Estimated by a model fitted to DFT

Formula  Method  Remark  Ideal work of separation [J m⁻²]
ScPt3(100)/SrTiN2(001) junction  ML-predicted r²SCAN+rVV10  this method failed a lab check: work of separation  2.13